{"formula": "SrYLaTe4", "sg": "P2/m", "case": "(111) surface", "xc": "ML-DFT-r2SCAN", "ionisation energy [eV]": 5.11}
{"formula": "glassy Sn–Ga–Sb (46 at.% Sn, 30 at.% Ga and 24 at.% Sb)", "xc": "ML-r²SCAN with HSE06's shift", "remark": "a learned potential made the glass; this method failed a lab check", "estimated optical gap E_opt from Tauc extrapolation [eV]": 0.32}
{"formula": "orthorhombic LiB3O5(100)/4H-CdBr2(0001) [4H polytype] junction", "xc": "ML-r²SCAN+rVV10", "remark": "this method failed a lab check", "ideal work of separation [J/m2]": 0.21}
{"formula": "Lu2Fe3Al", "sg": "R-3m", "xc": "ML-DFT-r2SCAN", "plasma energy [eV]": 2.56}
{"formula": "Mn2Ni3Ga", "sg": "P6_3/mmc", "xc": "ML-DFT-r2SCAN", "estimated band-gap energy [eV]": 0.00}
{"formula": "Sc3TlB", "sg": "Pm-3m", "case": "(100) surface", "xc": "ML-r²SCAN+rVV10", "specific surface energy [J/m2]": 1.40}
{"formula": "CuZn(110)/PbWO4(101) stack", "xc": "ML-r²SCAN+rVV10", "remark": "this method failed a lab check", "ideal work of separation [J/m2]": 0.52}
{"formula": "KAsS2", "sg": "R-3", "xc": "ML-DFT-r2SCAN", "electronic dielectric permittivity ε_el (r2SCAN meta-GGA)": 4.29}
{"formula": "Zr9Be3O4", "sg": "P3m1", "xc": "ML-DFT-r2SCAN", "formation energy [eV atom⁻¹]": -1.51}
{"formula": "B0.233C0.767:H glass (10 at.% H, mass density 2.067 g cm⁻³)", "xc": "ML-r²SCAN+rVV10", "remark": "a learned potential made the glass", "modulus of elasticity [GPa]": 219}
{"formula": "TaMn2Co3", "sg": "P2/m", "xc": "ML-DFT-r2SCAN", "average linear thermal expansivity at T = 300 K [ppm/°C]": 9.4}
{"formula": "MgGeN2", "sg": "I-42d", "xc": "ML-DFT-r2SCAN", "remark": "without LO-TO splitting", "ω_max(Γ) [1/cm]": 745}
{"formula": "YAlB2O6", "sg": "P2_12_12_1", "xc": "ML-r²SCAN+U", "bulk modulus K [GPa]": 175}
{"formula": "In3Ga7As8P2", "sg": "I-42d", "xc": "ML-HSE06+D3", "formation energy [eV atom⁻¹]": -0.40}
{"formula": "Rb2HCl3", "sg": "P-1", "xc": "ML-r²SCAN+rVV10", "formation energy [eV atom⁻¹]": -1.76}
{"formula": "CaAl2Si2O8", "sg": "P-3", "xc": "ML-DFT-HSE06", "optical permittivity ε_opt": 2.42}